Output of a DFT surrogate for real and hypothetical materials (not first-principles results):

cubic La₄Cu₃Sn₃Sb₂Pd (space group I4̄3d) by ML-r2SCAN meta-GGA => bulk over shear modulus 1.9
orthorhombic Sc₂Co₃Ge₅ (space group Cmc2₁) by ML-r2SCAN meta-GGA => bulk over shear modulus 2.0
tetragonal NiPd₃ (space group I4/mmm) by ML-r2SCAN meta-GGA => bulk over shear modulus 3.0
triclinic Sn₂B₂O₅ (space group P1) by ML-r2SCAN meta-GGA => bulk over shear modulus 1.5
trigonal Cd₃NiNb₂O₉ (space group P3̄m1) by ML-r²SCAN+U => bulk over shear modulus 2.4
rhombohedral Ca₃Mg₇Zn₂ (space group R3̄m) by ML-r2SCAN meta-GGA => bulk over shear modulus 1.6
rhombohedral HfNi₄Al₃ (space group R3̄m) by ML-r2SCAN meta-GGA => bulk over shear modulus 2.7
orthorhombic Sr₂GaAlTe₅ (space group Cmc2₁) by ML-r²SCAN+rVV10 => bulk over shear modulus 1.9